Machine-learning estimates, not calculations

- hexagonal TiSe(10$\bar{1}$0)/α-MoB(001) interface: ML-r2SCAN+rVV10 separation work 2.33 J/m2
- tetragonal WSi$_2$(001)/fluorite-type PtIn$_2$(111) interface: ML-r2SCAN+rVV10 separation work 1.8 J/m2
- rhombohedral Ti$_8$C$_5$(0001)/rock-salt NdSb(100) interface: ML-r2SCAN+rVV10 separation work 2.28 J/m2
- rhombohedral Ni$_3$S$_2$(01$\bar{1}$2)/cubic Ba$_3$SnO(100) interface: ML-r2SCAN+rVV10 separation work 2.07 J/m2
- bcc Nb(100)/cubic CoSi(100) interface: ML-r2SCAN+rVV10 separation work 4.02 J/m2
- Ibam Ti6Ge5(011) on Fm-3m PtIn2(111): ML-r2SCAN+rVV10 separation work 2.19 J/m2
- hexagonal TiB$_2$(10$\bar{1}$1)/hexagonal SrAgP(10$\bar{1}$0) interface: ML-r2SCAN+rVV10 (remark: this method failed a lab check: work of separation) separation work 1.05 J/m2
- Pbcn Mo2C(010) on Pm-3m ScPt(111): ML-r2SCAN+rVV10 separation work 3.56 J/m2
- fcc Au(110)/orthorhombic Ge$_2$ON$_2$(110) interface: ML-r2SCAN+rVV10 (remark: this method failed a lab check: work of separation) separation work 1.33 J/m2
- Rh(001) on Li3PO4(110) (lithiophosphate structure): ML-r2SCAN+rVV10 (remark: this method failed a lab check: a work of adhesion's change between two substrates) ideal work of separation (W$_{sep}$) 0.69 J/m2
- α-Ti$_3$AlC$_2$(0001)/α-GaGeTe(0001) interface: ML-r2SCAN+rVV10 (remark: this method failed a lab check: work of separation) separation work 1.62 J/m2
- orthorhombic PtSi(100)/rhombohedral NaErS$_2$(10$\bar{1}$1) interface: ML-r2SCAN+rVV10 (remark: this method failed a lab check: work of separation) separation work 1.11 J/m2
- Ca(111) on MgF2(101) (rutile structure): ML-r2SCAN+rVV10 (remark: this method failed a lab check: a work of adhesion's change between two substrates) ideal work of separation (W$_{sep}$) 0.66 J/m2
- orthorhombic PdGe(101)/orthorhombic Nb$_2$B$_3$(111) interface: ML-r2SCAN+rVV10 separation work 2.87 J/m2
- rhombohedral Bi$_2$GeTe$_4$(0001)/rhombohedral NaLuS$_2$(0001) interface: ML-r2SCAN+rVV10 separation work 0.33 J/m2
- orthorhombic Zr$_2$Se(010)/cubic Rb$_2$TeCl$_6$(111) interface: ML-r2SCAN+rVV10 (remark: this method failed a lab check: work of separation) separation work 1.78 J/m2
- orthorhombic CaTi$_2$O$_4$(010)/tetragonal PdHg(101) interface: ML-r2SCAN+rVV10 separation work 1.93 J/m2
- orthorhombic SrZnO$_2$(100)/trigonal TiS$_2$(0001) interface: ML-r2SCAN+rVV10 separation work 0.42 J/m2
- Ca(001) in contact with orthorhombic perovskite-structured LaGaO$_3$(100): ML-r2SCAN+rVV10 (remark: this method failed a lab check: a work of adhesion's change between two substrates) ideal work of separation (W$_{sep}$) 2.18 J/m2
- orthorhombic YGe$_3$(001)/rutile RuO$_2$(101) interface: ML-r2SCAN+rVV10 separation work 2.18 J/m2
- orthorhombic ScAlN$_2$(010) [wurtzite (10-10)]/β-TeO$_3$(0001) interface: ML-r2SCAN+rVV10 separation work 3.27 J/m2
- Fd-3m YIr2(100) on P63/mmc MnAs(10-10): ML-r2SCAN+rVV10 separation work 2.82 J/m2
- orthorhombic NiGe(101)/L12 CuAu$_3$(110) interface: ML-r2SCAN+rVV10 separation work 2.54 J/m2
- TiSi$_2$(021) (Cmcm)/orthorhombic NiGe(101) interface: ML-r2SCAN+rVV10 separation work 2.96 J/m2